Machine-learning estimates, not calculations

[surrogate r²SCAN+rVV10] cubic BaNbO₃(110)/cubic ZrOS(110) junction (remark: this method failed a lab check: work of separation): work of separation per unit area = 1.84 J m⁻²